| compound | symmetry | case | theory | remark | result |
|---|---|---|---|---|---|
| Sr2Zn5Si3 | P-4m2 | - | ML-DFT-r2SCAN | - | elastic shear modulus 44.4 GPa |
| LaSc7TeW7Cl8O32 | P-1 | - | ML-DFT-r2SCAN | - | ε_∞ 3.80 |
| amorphous Ti40W31Nb29 oxide | - | - | ML-r2SCAN with HSE06's shift | a learned potential made the glass; this method failed a lab check | estimated E_g (Tauc) 4.02 eV |
| LaGaO3 (001)/HfSe2 (0001) | - | - | ML-r2SCAN+rVV10 with HSE06 band edges | - | VBM of the film relative to the substrate -1.39 eV |
| NiAl (110) contact to SnO2 (110) | - | - | ML-r2SCAN+rVV10 with HSE06 band edges | this method failed a lab check | electron barrier height -0.31 eV |
| a-SiO2/a-HfO2 interface with Ag–Sc oxide interlayer (cation ratio 50:50) | - | - | ML-DFT-r2SCAN | a learned potential made the glass; this method failed a lab check; the HfO2 is largely crystalline | ΔVt -0.736 V |
| YAl2Si2 | I4/mmm | (110) slab | ML-DFT-r2SCAN | - | vacuum work function 4.02 eV |
| TlNi2SbO6 | R3 | - | ML-DFT-HSE06 | - | estimated energy gap 1.91 eV |
| a-W–Ge–Se (9 at.% W, 19 at.% Ge and 72 at.% Se) | - | - | ML-r2SCAN with HSE06's shift | a learned potential made the glass; this method failed a lab check | estimated E_g (Tauc) 1.65 eV |
| a-Ge–B–C–N (43 at.% Ge, 8 at.% B, 39 at.% C and 10 at.% N, 2.765 g/cm3) | - | - | ML-r2SCAN+rVV10 | a learned potential made the glass | Young's modulus of elasticity 232 GPa |
| Ru (0001)/YF3 (001) (β-YF3 structure) stack | - | - | ML-r2SCAN+rVV10 | this method failed a lab check | work of separation W_sep 0.80 J/m2 |
| C8H6F3NO | P-1 | (010) slab | ML-r2SCAN+rVV10 | - | surface energy σ 0.12 J/m2 |
| V2TaNb2 | R-3 | - | ML-DFT-r2SCAN | - | compression modulus 166 GPa |
| bilayer of GeSb | - | - | ML-r2SCAN+rVV10 | this method failed a lab check | ideal work of separation 0.311 J/m2 |
| CaFeSi2O6 | R-3 | (0001) surface | ML-DFT-r2SCAN | - | IP 2.57 eV |
| BaNaPa2SbTe3Se5 | P1 | - | ML-r2SCAN+rVV10 | - | electron band mass 14.1 mₑ |